# Learned estimates of DFT results for known or invented materials (not simulated directly)

[ML-r2SCAN] HoNiCr(10-10) surface in P-62m: isotropic surface stress f (tensile positive) = 0.90 N/m